Machine-learning estimates, not calculations

When Cu_Al-Cu_Al in alpha-aluminum oxide is calculated with ML-predicted hybrid DFT (HSE06) (remark: shallow levels aren't counted), the E(2-/3-) - E_VBM is 4.43 eV.

We ran estimated hybrid DFT (HSE06) on Zn_In-S_O in bixbyite indium(III) oxide (remark: shallow levels aren't counted) and found that its E(5+/3+) - E_VBM is 1.19 eV.